Approximate values from a learned model (not simulated directly).

[ML-DFT-HSE06] Cu2F2H3O8P2Rb in C2/m, monoclinic: estimated energy band gap = 4.32 eV
[ML-r2SCAN, from the Fermi surface] Pt5Rh4Ti9 in C2/m, monoclinic: ⟨ω_p⟩ = 2.53 eV